These calculated values have been blurred a little, so none is exact.

With approximate r²SCAN, the migration energy along [0 0 1] for migration of the tungsten interstitial in orthorhombic Si$_2$N$_2$O (#36, q=+2, unpaired electrons: 2) (remark: If the spin changes on the way, to 4 unpaired electrons, the barrier in r2SCAN could be as low as 0.76 eV; If the spin changes on the way, to 4 unpaired electrons, the barrier in HSE06 could be as low as 0.77 eV) is 0.6 eV.
Next is the (La$_\text{Al}$ + Cl$_\text{O}$) complex in sapphire (Al$_2$O$_3$) (remark: Cl_O–La_Al(-1) has rearranged away from the named sites; the host may rearrange around Cl_O–La_Al(-1); the host may rearrange around Cl_O(-1)), where approximate HSE06 puts the complex binding energy (energy cost of separating the pair) for E$_F$ at the CBM at 1.23 eV.
Modelling substitutional In on the Al or Ga site at the Al$_{0.25}$Ga$_{0.75}$N/GaN(0001) heterointerface (2.85×10¹⁴ per cm²) with approximate HSE06, one finds that the impurity segregation energy (interface minus bulk Al$_{0.25}$Ga$_{0.75}$N) is about 0.02 eV.
For reference, the approximate HSE06 complex binding energy (energy cost of separating the pair) for neutral pair from neutral constituents for the (O$_\text{C}$ + Al$_\text{Si}$) complex in β-SiC (remark: Al_Si(0) may not be converged) is about 3.50 eV.
Modelling the Sn-for-Si substitution at plane 4, site 3 (4-fold coordinated by Si) in a-Mo$_{0.33}$Si$_{0.67}$-on-Si contact sample 2 with approximate r2SCAN (VASP, unrelaxed, k points: 4, spin orbit: False), one finds that the change in n-type Schottky barrier height is about -0.02 eV.
We report the approximate HSE06 3D migration barrier for migration of the oxygen interstitial in zinc-blende GaAs (#216, q=0) as 1.83 eV.
In approximate r²SCAN, the highest transition state energy for dopant hopping associated with migration of the F$_\text{O}$–v$_\text{O}$ pair in rock-salt MgO (#225, q=+3) (remark: The guest and the vacancy have formal charges of one sign, so they may repel, and be kept together only by the definition) is about 1.55 eV.
In the case of the (O$_\text{i}$ + Zr$_\text{In}$) complex in bixbyite In$_2$O$_3$, the trap level E$_t$ − E$_v$ (-/+) from approximate PBE0 is 2.1 eV.
The approximate HSE06 data give the complex binding energy (energy cost of separating the pair) for neutral pair from neutral constituents for the (Zn$_\text{Ga}$ + Fe$_\text{Ga}$) complex in beta-Ga$_2$O$_3$ as 0.93 eV.
Next is a film of MnIr (112) on UN$_2$ (110) (remark: this method failed a lab check: a barrier's change between two metals on one substrate), where approximate r2SCAN+rVV10 with HSE06 band edges puts the p-type Schottky barrier at 1.47 eV.
Within the approximate HSE06 approximation, the complex binding energy (energy cost of separating the pair) for (C$_\text{Al}$–La$_\text{Al}$)[-] from C$_\text{Al}$[-] + La$_\text{Al}$[0] for the (La$_\text{Al}$ + C$_\text{Al}$) complex in alpha-Al$_2$O$_3$ takes the value 0.99 eV.
Using approximate HSE06, we find that the impurity segregation energy (interface minus bulk Si$_{0.5}$Ge$_{0.5}$) for C in place of Ge or Si at the interface of Si0.5Ge0.5 on Si(001) (1.69×10¹⁴ per cm²) (remark: the alloy is an ordered stand-in) is -0.2 eV.
For the metastable trap level E$_t$ − E$_v$ (+/2+) of the (H$_\text{i}$ + Cl$_\text{S}$) complex in molybdenite (MoS$_2$) (#194), approximate r²SCAN yields about 0.53 eV.
Within the approximate r²SCAN approximation, the monovacancy formation energy for migration of the Ni$_\text{Ta}$–v$_\text{Ta}$ pair in bcc Ta (#229) takes the value about 2.97 eV.
